ZrAg<sub>2</sub>Bi<sub>3</sub>F<sub>15</sub> [Pnma, no. 62] | ML-r2SCAN shifted to the HSE06 gap | α at 589 nm (direct transitions only): 0 per μm
K<sub>2</sub>SiNpO<sub>6</sub> [Fm-3m, no. 225] | ML-r2SCAN shifted to the HSE06 gap+SOC | α at 589 nm (direct transitions only): 0 per μm
BaPbBi2O6 [P21] | ML-r2SCAN shifted to the HSE06 gap | α at 589 nm (direct transitions only): 0 per μm
ScCoTe [F-43m, no. 216] | ML-r2SCAN shifted to the HSE06 gap | α at 589 nm (direct transitions only): 11 per μm
LuLiO<sub>2</sub> [R-3m, no. 166] | ML-r2SCAN shifted to the HSE06 gap | α at 589 nm (direct transitions only): 0 per μm
BaCaPtO<sub>3</sub> [C2/m, no. 12] | ML-r2SCAN shifted to the HSE06 gap | α at 589 nm (direct transitions only): 0 per μm
BaCa2BeSe4 [Cmcm] | ML-r2SCAN+rVV10 shifted to the HSE06 gap | α at 589 nm (direct transitions only): 0 per μm
Sr<sub>3</sub>Rb<sub>2</sub>Fe<sub>2</sub>O<sub>5</sub>S<sub>2</sub> [I4/mmm, no. 139] | ML-r2SCAN shifted to the HSE06 gap | α at 589 nm (direct transitions only): 0 per μm
Cs<sub>2</sub>Na<sub>2</sub>BeSb<sub>2</sub> [R-3m, no. 166] | ML-r2SCAN+rVV10 shifted to the HSE06 gap | α at 589 nm (direct transitions only): 0 per μm
orthorhombic Rb(HF)(H2PO4) [Pna21, no. 33] | ML-r2SCAN shifted to the HSE06 gap | α at 589 nm (direct transitions only): 0 per μm
Ni<sub>7</sub>Hf<sub>4</sub>O<sub>15</sub> [P4<sub>2</sub>/nmc, no. 137] | ML-r2SCAN+U shifted to the HSE06 gap | α at 589 nm (direct transitions only): 0 per μm
AgBiF<sub>4</sub> [P2/m, no. 10] | ML-r2SCAN shifted to the HSE06 gap+SOC | α at 589 nm (direct transitions only): 0 per μm
NbCoTe<sub>16</sub>Mo<sub>3</sub>W<sub>3</sub> [P-1, no. 2] | ML-r2SCAN+rVV10 shifted to the HSE06 gap | α at 589 nm (direct transitions only): 30 per μm
ordered AgTe<sub>0.5</sub>S<sub>1.5</sub> [P1, no. 1] | ML-r2SCAN shifted to the HSE06 gap | α at 589 nm (direct transitions only): 0 per μm
Be<sub>8</sub>H<sub>7</sub>ClN<sub>2</sub> [P3<sub>1</sub>21, no. 152] | ML-r2SCAN+rVV10 shifted to the HSE06 gap | α at 589 nm (direct transitions only): 0 per μm
Cu(NH3)CN [Pbcm] | ML-r2SCAN+rVV10 shifted to the HSE06 gap | α at 589 nm (direct transitions only): 0 per μm